Estimated by a model fitted to DFT

| Formula | Functional | Remark | Work of separation [J/m²] |
|---|---|---|---|
| NiAl (110) grown on Cu<sub>2</sub>MgSiS<sub>4</sub> (010) | ML-predicted r²SCAN+rVV10 | this method failed a lab check: work of separation | 0.94 |
| wurtzite CuI (10-10) grown on PbF<sub>2</sub> (111) | ML-predicted r²SCAN+rVV10 | - | 0.38 |
| Sc<sub>3</sub>InN (110) grown on Sn (100) | ML-predicted r²SCAN+rVV10 | - | 1.94 |
| LiZn (100) grown on YNi<sub>2</sub> (111) | ML-predicted r²SCAN+rVV10 | - | 2.24 |